Estimates for ideal, clean interfaces

[estimated r²SCAN+rVV10] Pnnm Pd2B(101) on P-62m TaN(10-10): interfacial work of separation = 3.95 J m⁻²
[estimated r²SCAN+rVV10] hexagonal MgB2(10-11) covered by bcc Cs(111): interfacial work of separation = 0.59 J m⁻²
[estimated r²SCAN+rVV10] cubic HfN(100) covered by rhombohedral Ni3Se2(10-11): interfacial work of separation = 1.91 J m⁻²
[estimated r²SCAN+rVV10] Pnma PtSi(101) on Cmce Ga(001): interfacial work of separation = 2.06 J m⁻²
[estimated r²SCAN+rVV10] cubic ZrB12(100) covered by cubic YIr2(110): interfacial work of separation = 4.28 J m⁻²
[estimated r²SCAN+rVV10] rhombohedral NaInSe2(10-14) covered by cubic ScSe(100) (remark: this method failed a lab check: work of separation): interfacial work of separation = 0.76 J m⁻²
[estimated r²SCAN+rVV10] orthorhombic Rh2O3(001) covered by orthorhombic CaTiO3(001): interfacial work of separation = 2.73 J m⁻²
[estimated r²SCAN+rVV10] hexagonal Mo2GaC(0001) covered by 413 MAX phase AlTi4N3(0001): interfacial work of separation = 6.2 J m⁻²